Estimated by a model fitted to DFT

## CuCl (110) [F-43m] with a K2PtCl6 (110) [Fm-3m] overlayer
ML-estimated r2SCAN+rVV10 results
work of separation W_sep: 0.2 J/m²

## Pm (0001) [P63/mmc] with a W (100) [Im-3m] overlayer
ML-estimated r2SCAN+rVV10 results
work of separation W_sep: 3.6 J/m²

## OsAs2 (101) [Pnnm] with a Ti (0001) [P63/mmc] overlayer
ML-estimated r2SCAN+rVV10 results
remark: this method failed a lab check: work of separation
work of separation W_sep: 4.5 J/m²

## Fm-3m ScSe(100) on P4mm BaTiO3(110)
ML-estimated r2SCAN+rVV10 results
remark: this method failed a lab check: work of separation
work of separation W_sep: 1.7 J/m²

## AuSn4 (110) [Ccce] with a LaSe (100) [Fm-3m] overlayer
ML-estimated r2SCAN+rVV10 results
work of separation W_sep: 1.5 J/m²

## NbO (100) [Pm-3m] with a Hf2Si (001) [I4/mcm] overlayer
ML-estimated r2SCAN+rVV10 results
work of separation W_sep: 4.4 J/m²

## Pd (110) [Fm-3m] with a ScRh3 (110) [Pm-3m] overlayer
ML-estimated r2SCAN+rVV10 results
work of separation W_sep: 4.9 J/m²

## GaP (110) [F-43m] with a SrTa2O6 (100) [Pnma] overlayer
ML-estimated r2SCAN+rVV10 results
work of separation W_sep: 1.1 J/m²

## Ba2OTe (001) [P4/nmm] with a CaS (100) [Fm-3m] overlayer
ML-estimated r2SCAN+rVV10 results
work of separation W_sep: 0.3 J/m²

## Ba2MgWO6 (110) [Fm-3m] with a LiTl (110) [Pm-3m] overlayer
ML-estimated r2SCAN+rVV10 results
remark: this method failed a lab check: work of separation
work of separation W_sep: 1.1 J/m²

## Co(0001) on C-ended Ti3AlC(111) (antiperovskite structure)
ML-estimated r2SCAN+rVV10 results
remark: this method has passed no lab check, and failed one on pairs that react
work of separation W_sep: 4.5 J/m²

## CuRhO2 (10-11) [R-3m] with a CdGeAs2 (100) [I-42d] overlayer
ML-estimated r2SCAN+rVV10 results
work of separation W_sep: 1.9 J/m²

## SrAs (10-10) [P-62m] with a PdHg (101) [P4/mmm] overlayer
ML-estimated r2SCAN+rVV10 results
remark: this method failed a lab check: work of separation
work of separation W_sep: 1.4 J/m²

## ThP (100) [Fm-3m] with a CrSb (10-10) [P63/mmc] overlayer
ML-estimated r2SCAN+rVV10 results
work of separation W_sep: 1 J/m²

## Pm-3m ScPd3(111) on P6/mmm NbB2(0001)
ML-estimated r2SCAN+rVV10 results
work of separation W_sep: 4.4 J/m²

## HfS2 (0001) [P-3m1] with an YSb (100) [Fm-3m] overlayer
ML-estimated r2SCAN+rVV10 results
remark: this method failed a lab check: work of separation
work of separation W_sep: 0.4 J/m²

## P63/mmc ZrNi3(0001) on Pnma MoGe2(100)
ML-estimated r2SCAN+rVV10 results
work of separation W_sep: 3.5 J/m²

## P6/mmm YCu5(11-21) on P6/mmm TiB2(10-11)
ML-estimated r2SCAN+rVV10 results
work of separation W_sep: 3.5 J/m²

## I41/a BaMoO4(101) on I41/amd ScVO4(110)
ML-estimated r2SCAN+rVV10 results
work of separation W_sep: 0.6 J/m²

## CdS (0001)B [P63mc] with a Fe3Al (111) [Fm-3m] overlayer
ML-estimated r2SCAN+rVV10 results
remark: this method failed a lab check: work of separation
work of separation W_sep: 2.2 J/m²

## Mg (0001) [P63/mmc] with a CoGe2 (201) [Cmce] overlayer
ML-estimated r2SCAN+rVV10 results
work of separation W_sep: 1.9 J/m²